## TbTh3 (P-43m)
ML-DFT (r2SCAN) results
wavelength (dip in reflectance): 631 nm

## Ag2InGa3 (P-4m2)
ML-DFT (r2SCAN) results
wavelength (dip in reflectance): 622 nm

## Sr2Pd3AuGe4 (P-4m2)
ML-DFT (r2SCAN) results
wavelength (dip in reflectance): 446 nm

## Cu2ScF8 (C2/m)
ML-DFT (r2SCAN) results
wavelength (dip in reflectance): 570 nm

## Zr4Al2CN (P-3m1)
ML-DFT (r2SCAN) results
wavelength (dip in reflectance): 582 nm

## Ca8Ti2In6Cu2Mo5 (Pnma)
ML-DFT (r2SCAN) results
wavelength (dip in reflectance): 524 nm

## CoPd5Pb2Bi2Se4 (P2/m)
ML-DFT (r2SCAN) results
wavelength (dip in reflectance): 532 nm

## K2Mo3As3 (C2/m)
ML-r2SCAN+rVV10 results
wavelength (dip in reflectance): 538 nm

## Ti5Co3 (I4/mmm)
ML-DFT (r2SCAN) results
wavelength (dip in reflectance): 542 nm

## FeSi3P5 (P6_3/mmc)
ML-r2SCAN+rVV10 results
wavelength (dip in reflectance): 547 nm

## In2Fe2SiAg12 (P-42m)
ML-DFT (r2SCAN) results
wavelength (dip in reflectance): 468 nm

## LuPt2Si (C2/m)
ML-DFT (r2SCAN) results
wavelength (dip in reflectance): 536 nm

## Sr4PtGa (P4/mmm)
ML-DFT (r2SCAN) results
wavelength (dip in reflectance): 411 nm

## ZnSGa (Pmma)
ML-DFT (r2SCAN) results
wavelength (dip in reflectance): 523 nm

## Ca6PbSb2 (P-62m)
ML-r2SCAN+rVV10 results
wavelength (dip in reflectance): 460 nm

## Sr2PtN (Cmcm)
ML-DFT (r2SCAN) results
wavelength (dip in reflectance): 501 nm

## Zr6P2N (P-62m)
ML-DFT (r2SCAN) results
wavelength (dip in reflectance): 415 nm

## Ti8VC4 (C2/m)
ML-DFT (r2SCAN) results
wavelength (dip in reflectance): 482 nm

## ZrTi2Cu3P3 (P4/nmm)
ML-DFT (r2SCAN) results
wavelength (dip in reflectance): 492 nm

## Y4RuPt3 (I4/mmm)
ML-DFT (r2SCAN) results
wavelength (dip in reflectance): 415 nm

## Sr2Zn3Pd4Ge (P-4m2)
ML-DFT (r2SCAN) results
wavelength (dip in reflectance): 457 nm

## Cs3PdTe4 (I-4)
ML-DFT (r2SCAN) results
wavelength (dip in reflectance): 502 nm

## TbMgNb10Ru12 (Pmm2)
ML-DFT (r2SCAN) results
wavelength (dip in reflectance): 592 nm

## CaRhGa6 (P4/mmm)
ML-DFT (r2SCAN) results
wavelength (dip in reflectance): 573 nm

## Sc2ZrIr3 (P4/mmm)
ML-DFT (r2SCAN) results
wavelength (dip in reflectance): 419 nm

## CaCo4B4 (P4_2/n)
ML-DFT (r2SCAN) results
wavelength (dip in reflectance): 489 nm

## Y2ScRhAl3Sn2 (Amm2)
ML-DFT (r2SCAN) results
wavelength (dip in reflectance): 487 nm

## LaYPd2Ge2 (P-3m1)
ML-DFT (r2SCAN) results
wavelength (dip in reflectance): 472 nm

## La18Pu3Zn2Co4Se32 (Pmm2)
ML-r2SCAN+rVV10 results
wavelength (dip in reflectance): 578 nm

## YLaRu2Al2 (P4mm)
ML-DFT (r2SCAN) results
wavelength (dip in reflectance): 520 nm

## Dy3Ag4Sn4 (Immm)
ML-DFT (r2SCAN) results
wavelength (dip in reflectance): 606 nm

## LaYIr2Ga4 (Amm2)
ML-DFT (r2SCAN) results
wavelength (dip in reflectance): 463 nm